ML estimates:

We ran ML-DD-RSH-CAM on a P_i center in magnesium metaphosphate (P4_2/mnm) (remark: further charges may be stable) and found that its trap level E_t − E_v (+/0) is 5.83 eV.
When a Sb_Ge center in Cd2GeSiP4 (I-4) is calculated with ML-HSE06 (remark: further charges may be stable), the trap level E_t − E_v (+/0) is 1.60 eV.
We ran ML-r²SCAN+rVV10 with HSE06 band edges on a S_i center in KSb3S5 (P2_1/c) (remark: further charges may be stable) and found that its trap level E_t − E_v (+/0) is 0.52 eV.
We ran ML-r²SCAN with HSE06 band edges on an Y_Ca center in Ca3SnO (Pm-3m) (remark: further charges may be stable) and found that its trap level E_t − E_v (+/0) is 0.31 eV.
When a Vac_Sb center in Sc6Hg4SbAs3O13 (P1) is calculated with ML-r²SCAN+rVV10 with HSE06 band edges (remark: further charges may be stable), the trap level E_t − E_v (+/0) is 0.25 eV.
When a Mg_Na center in K6Na3GaSb4 (P6_3/mmc) is calculated with ML-r²SCAN+rVV10 with HSE06 band edges (remark: further charges may be stable), the trap level E_t − E_v (+/0) is 1.27 eV.
We ran ML-HSE06 on F on O's site in Mg2CdO3 (Cmc21) (remark: further charges may be stable) and found that its trap level E_t − E_v (+/0) is 3.35 eV.
We ran ML-HSE06 on O on N's site in Ca(N3)2 (Fddd) (remark: further charges may be stable) and found that its trap level E_t − E_v (+/0) is 1.90 eV.
We ran ML-HSE06 on a F_O center in Ti(SeO3)2 (P2_1/c) (remark: further charges may be stable) and found that its trap level E_t − E_v (+/0) is 2.94 eV.
We ran ML-DD-RSH-CAM on an O_Se center in MgV2Se3 (P6_3) (remark: further charges may be stable) and found that its trap level E_t − E_v (+/0) is 0.30 eV.
We ran ML-HSE06 on a Si_Ga center in ordered Ga0.5Al0.5F3 (R-3) (remark: further charges may be stable) and found that its trap level E_t − E_v (+/0) is 7.58 eV.
We ran ML-HSE06 on a Sb_Se center in Mg2Cd3HgSe3S3 (P-3m1) (remark: further charges may be stable) and found that its trap level E_t − E_v (+/0) is 0.55 eV.
We ran ML-r²SCAN with HSE06 band edges on a Nb_Mg center in trimagnesium dinitride (Ia-3) (remark: further charges may be stable) and found that its trap level E_t − E_v (+/0) is 2.72 eV.
When a Fe_Sc center in scandium(III) nitride (Fm-3m) is calculated with ML-r²SCAN with HSE06 band edges (remark: further charges may be stable), the trap level E_t − E_v (+/0) is 0.23 eV.
When a Se_P center in AlGeP (P3m1) is calculated with ML-DD-RSH-CAM (remark: further charges may be stable), the trap level E_t − E_v (+/0) is 1.29 eV.
We ran ML-HSE06 on a F_O center in ZnGaON (Pca2_1) (remark: further charges may be stable) and found that its trap level E_t − E_v (+/0) is 2.68 eV.